Task: estimate the ML-r²SCAN result for the (100) surface plane of ordered MgSiAs0.5P1.5 [C2, #5].
Answer: γ_surf 1.05 J/m2